formula  symmetry  method  Im ε_inter at ħω = 0.75 eV
Sr2MgNi9P4Pt2  P1  ML-r2SCAN  45.1
LaNiRh₂Zn₂  R3m, rhombohedral  ML-r2SCAN  50.8